Estimated by a model fitted to DFT

Calculations on a nearest-neighbor C$_\text{Hf}$–K$_\text{i}$ pair in monoclinic HfO$_2$ with ML-estimated HSE06 yield an association energy for C$_\text{Hf}^{2+}$ + K$_\text{i}^{1+}$ -> (C$_\text{Hf}$-K$_\text{i}$)$^{3+}$ (positive if bound) of 0.81 eV.